compound; symmetry; theory; result
Al2Ba2O5; Ima2, no. 46; ML-r2SCAN; maximum shear piezoelectric charge constant 14 pC/N
TaRbCl6; C2/c, no. 15; ML-r²SCAN with spin–orbit coupling; hole-band spin splitting 0.0 meV
GaPdPtSc; F-43m, no. 216; ML-r2SCAN; DOS at the Fermi level 0.44 per eV per atom
Au3Ga2; C2/m; ML-r2SCAN; reflectance (λ = 650 nm) 73 %
Au2SrF8; I422, no. 97; ML-HSE06; estimated direct band gap with SOC 4.4 eV
ZnCo5Ti2B2; P4/mbm, no. 127; ML-r2SCAN; energy advantage of parallel spin alignment over the best alternative arrangement -9 meV per magnetic atom
Ir2Pt3Sb; P-3m1, no. 164; ML-r2SCAN; absorptive part of the interband relative permittivity at 3 eV 16
La6Nb13B4Rh13; P3m1, no. 156; ML-r2SCAN; density ρ 8.9 g cm⁻³
Mo2Zn2Al21Sc6La; Pmm2, no. 25; ML-r2SCAN; dip position in the reflection spectrum 511 nm
Pd4SiP; R-3m, no. 166; ML-r2SCAN; absorptive part of the interband relative permittivity at 2 eV 17
Ba3Co2Ni2Au6Cl2O17; P21/c; ML-r²SCAN+U; bulk modulus divided by modulus of rigidity 2.4
Te6S3O20; Pmn2_1, no. 31; ML-r²SCAN with spin–orbit coupling; spin-splitting parameter α of the conduction band 0.181 eV Å